Surrogate-model predictions

[estimated r²SCAN] zinc-blende gallium(III) antimonide, Ar(i) migration, neutral charge state: migration barrier = 0.98 eV
[estimated HSE06] zinc-blende ZnS, Ti(i) migration, 3+ charge state: migration barrier = 1.52 eV
[ML-r²SCAN] SiC (F-43m), N migration by the interstitial mechanism, 3C, charge -2: migration barrier = 2.23 eV
[ML-estimated r²SCAN] rhombohedral yttrium oxide fluoride, Pt(i) migration, 2+ charge state: migration barrier = 1.91 eV
[ML-r²SCAN] monoclinic hafnium(IV) oxide, N(i) migration, 1+ charge state: migration barrier = 2.38 eV
[surrogate HSE06] TiO2 (P42/mnm), Lu migration by the interstitial mechanism, rutile, charge +3: migration barrier = 1.62 eV
[ML-HSE06] zinc-blende ZnTe, H(i) migration, 1- charge state: migration barrier = 0.93 eV
[ML-predicted HSE06] diamond-cubic carbon, B(i) migration, 2- charge state: migration barrier = 2.59 eV
[ML-r²SCAN] monoclinic zirconium(IV) oxide, diffusion of the Be(Zr)-Va(Zr) complex, 6- charge state: migration barrier = 1.83 eV
[ML-HSE06] rutile germanium(IV) oxide, diffusion of the C(O)-Va(O) complex, neutral charge state: migration barrier = 2.92 eV